Machine-learning estimates, not calculations

At the ML-predicted HSE06 level, manganese substituting for zirconium next to a H_i interstitial in monoclinic ZrO2 (P21/c) (remark: shallow levels aren't counted) shows a +1/0 level, VBM-referenced of 1.58 eV.
At the ML-predicted HSE06 level, the 1NN complex of the O_C substitutional defect with Cl at an interstitial site in 4H-SiC shows a binding energy of the pair in charge state +1 of 3 eV.
At the surrogate HSE06 level, one N atom in place of a host O atom with the W-on-Al substitution as its nearest neighbour in theta-Al2O3 (remark: shallow levels aren't counted) shows a 0/-1 level below the conduction band minimum of 1.05 eV.
According to ML-predicted HSE06, a nearest-neighbor pair of a missing Hf atom and substitutional As on the Hf sublattice in monoclinic HfO2 (P21/c) has a pair binding energy (As_Hf(+1) + v_Hf(-4) → As_Hf–v_Hf(-3)) of 1.79 eV.
At the ML-estimated HSE06 level, Mg at a site normally held by Si paired with one Sc atom in place of a host Si atom at nearest-neighbour distance in alpha-quartz SiO2 shows a binding energy for Mg_Si(-1) + Sc_Si(-1) → Mg_Si–Sc_Si(-2) of -0.18 eV.
At the ML-estimated HSE06 level, a single Be atom replacing Ti with one C atom in place of a host O atom as its nearest neighbour in rutile TiO2 shows a E_B (neutral) of 5.06 eV.
At the ML-HSE06 level, the As_N-K_i complex in wurtzite AlN (P63mc) shows a binding energy (attraction positive) for As_N(0) + K_i(-1) → As_N–K_i(-1) of 0.73 eV.
According to ML-estimated HSE06, the nearest-neighbour pair of interstitial Cu and the Cu_i defect in cubic BN (remark: shallow levels aren't counted) has a +2/+1 thermodynamic level below the CBM of 2.1 eV.
At the surrogate HSE06 level, interstitial Li next to interstitial Li in beta-Ga2O3 (C2/m) shows a binding energy (positive if they attract) (between neutral defects) of -0.19 eV.
According to estimated HSE06, N replacing an O atom paired with Zn at a Ge site in rutile GeO2 has a Fermi-level-dependent binding energy at the conduction band's bottom of -1.23 eV.
At the ML-estimated HSE06 level, a B atom occupying a Si site paired with a Na atom at an interstitial site in zinc-blende SiGe (F-43m) (an ordered alloy) shows a binding energy of the pair in charge state 0 of 0.34 eV.
According to surrogate HSE06, a nearest-neighbor pair of an extra, interstitial Cr atom and a Si_In substitution in bixbyite In2O3 (Ia-3) has a charge-conserving binding energy for Si_In(+1) + Cr_i(0) → Si_In–Cr_i(+1) of 0.84 eV.
At the ML-HSE06 level, substitutional aluminum on the gallium sublattice paired with substitutional titanium on the gallium sublattice in alpha-GaN (remark: shallow levels aren't counted) shows an energy of the +1/0 transition below the conduction band bottom of 0.35 eV.
At the ML-HSE06 level, La on the Hf sublattice immediately neighbouring the Ag-on-Hf substitution in HfZrO4 (Pc) (an ordered alloy) (remark: shallow levels aren't counted) shows a +1/0 level, VBM-referenced of 0.6 eV.
At the ML-estimated HSE06 level, an interstitial Li atom next to a single Co interstitial in rock-salt MgO shows a binding energy (positive if they attract) (Co_i(+3) + Li_i(+1) → Co_i–Li_i(+4)) of -1.04 eV.
According to ML-estimated r2SCAN, Mn atom at an interstitial site [+2] in ZnSe (zinc-blende) has a kinetic barrier to long-range diffusion of 0.54 eV.